Estimates for ideal, clean interfaces

- Fm-3m ThN(100) deposited on I4/m Nb21S8(110): ML-r2SCAN+rVV10 ideal work of separation 2.5 J m⁻²
- P-6m2 ZrTe(10-11) on R-3c NdAlO3(10-14): ML-r2SCAN+rVV10 (remark: this method failed a lab check: work of separation) ideal work of separation 1.7 J m⁻²
- F-43m GaN(110) on Fm-3m CdF2(110): ML-r2SCAN+rVV10 ideal work of separation 1.6 J m⁻²
- Pd(001) coating on HfN(110) (rock salt type): ML-r2SCAN+rVV10 (remark: this method has passed no lab check, and failed one on pairs that react) ideal work of separation 4.7 J m⁻²
- Mo(110) on Li2SiO3(100) (lithium metasilicate structure): ML-r2SCAN+rVV10 (remark: this method failed a lab check: a work of adhesion's change between two substrates) ideal work of separation 0.7 J m⁻²
- P6_3/mmc TaS2(0001) deposited on I4_1/amd BaCu2O2(001): ML-r2SCAN+rVV10 (remark: this method failed a lab check: work of separation) ideal work of separation 1.1 J m⁻²
- Im-3m W(111) on Fddd Ag2SO4(001): ML-r2SCAN+rVV10 (remark: this method failed a lab check: work of separation) ideal work of separation 2.4 J m⁻²
- P-31c Ti3O(0001) on P21/m ZrS3(001): ML-r2SCAN+rVV10 (remark: this method failed a lab check: work of separation) ideal work of separation 4.4 J m⁻²
- Ca(001) coating on CaWO4(001) (scheelite type): ML-r2SCAN+rVV10 (remark: this method failed a lab check: a work of adhesion's change between two substrates) ideal work of separation 1.3 J m⁻²
- I4/m Nb4N5(100) deposited on P-6m2 LiPd(10-11): ML-r2SCAN+rVV10 ideal work of separation 2 J m⁻²
- Al(111) on ScN(001) (rock salt structure): ML-r2SCAN+rVV10 (remark: this method failed its lab check) ideal work of separation 1.2 J m⁻²
- Fm-3m ThN(111) deposited on Pm-3m NdB6(111): ML-r2SCAN+rVV10 ideal work of separation 2.6 J m⁻²
- P4_2/mmc PtS(112) deposited on P2_1 Te2O5(100): ML-r2SCAN+rVV10 ideal work of separation 1.4 J m⁻²
- Fm-3m YSb(100) on F-43m InP(110): ML-r2SCAN+rVV10 (remark: this method failed a lab check: work of separation) ideal work of separation 0.6 J m⁻²
- Pm-3m VTc(111) on I-42d SiO2(110): ML-r2SCAN+rVV10 (remark: this method failed a lab check: work of separation) ideal work of separation 2.5 J m⁻²
- Pm-3n Nb3Pt(110) deposited on F-43m LiZnP(110): ML-r2SCAN+rVV10 (remark: this method failed a lab check: work of separation) ideal work of separation 2.6 J m⁻²